Q: What does ML-r2SCAN meta-GGA give for Cu4Ru3Co (Pmmm)?
A: The enthalpy of formation is 0.2 eV/atom.